Approximate values from a learned model for known or invented materials (not simulated directly)

In2V2O7 (Pnma) by ML-r2SCAN+U → electron band mass 1.80 mₑ
GdB12H12(101) surface (Cc, monoclinic) by ML-RPBE → ΔE_O (RPBE) -0.63 eV
Mg (magnesium) (I4/mmm, tetragonal), dilute Al dopant by ML-r²SCAN → heat of solution ΔH_sol from the pure element 0.00 eV
Ag4SiO4(111) (P4_2/n) grown on AlSb(110) (F-43m) by ML-r2SCAN+rVV10 (remark: this method failed a lab check) → interfacial work of separation 1.85 J m-2
Y2Zr4V3As3O24 (P1, triclinic), temperature: 300 by ML-r²SCAN → average lattice thermal conductivity κ_L at 300 K without isotope scattering (Boltzmann transport equation, r2SCAN) 2.41 W/mK
As in Au at 400 K by ML-r²SCAN → intergranular segregation free energy -0.42 eV
Y6Ti6Ta4C15(211) surface (Im-3m, cubic) by ML-r²SCAN → surface energy 2.02 J m-2
BeGeSi2As2 (P2_1, monoclinic) by ML-HSE → predicted E_gap 1.25 eV
SrCaSe2 (P4/nmm), La on Ca's site by ML-DD-RSH-CAM (remark: further charges may be stable) → (0/+) thermodynamic transition level above the valence band edge 3.47 eV
CdTi3N2 (P6_3/mmc, hexagonal) by ML-r²SCAN → predicted E_gap 0.00 eV
Ba2NbVIrAuS8 (P-1) by ML-HSE → predicted E_gap 1.67 eV
amorphous 37.9Sc2O3·62.1ZrO2 by ML-r2SCAN+rVV10 (remark: a learned potential made the glass) → E 141 GPa